Estimates, from a fitted model

For each compound: ML-estimated highest zone-centre phonon frequency [cm^-1]; ML-estimated T_m [kelvin]; ML-estimated rigidity modulus [gigapascals]
WTl₂Cl₆ | 350, 750, 9.2
Zr₁.₀₁₀₄Hf₀.₀₀₉₇Ge₀.₉₇₀₉V₀.₀₀₇₃S₀.₂O₃.₈ | 820, 1800, 79
PdPbReO₆ | 860, 1100, 30.2
K5Zr2F13 | 560, 1000, 16.7
AlAs₀.₈₉P₀.₁₁ | 410, 1900, 43.4
Fe₅Ho₃O₁₂ (Ia3̄d) | 730, 1900, 74
Ca₂Cd₃As₂O₂ | 400, 1500, 38.0
Na₀.₉K₀.₁AgC₂ (P4/mmm) | 2000, 920, 17.5
BaHfGe₃O₉ (P6̄c2) | 920, 1900, 43.5
Co₀.₇₃Cu₀.₂₇Fe₂O₄ | 670, 1600, 58
Li2V2CuO7 | 940, 1200, 36.7
Te₂PdCl₁₂ | 400, 400, 6.0
Mo₅P₂.₆₂B₀.₃₈ | 540, 2100, 119
Tl₂Pt₀.₉₇Ni₀.₀₃C₄N₄ | 2300, 650, 9.7
calcium peroxide | 900, 1700, 56
LiNiI3 (P63/mmc) | 300, 810, 8.4
K₂Pd₀.₉₄Co₀.₀₆Cl₆ (Fm3̄m) | 340, 680, 7.8
WSnSr₂S₆ | 410, 1300, 20.0
GaLiPHO₅ | 2200, 1100, 53
AgSr₂IO₆ | 700, 1400, 31.6
Cd₂AgNa | 170, 780, 18.1
Y3Zn2Ga6Bi8 | 220, 830, 22.6
Cs2WO0.97Cl5.03 | 760, 730, 6.7
Ca₀.₂₅Sr₀.₇₅FeP₂O₇ | 1200, 1300, 42.6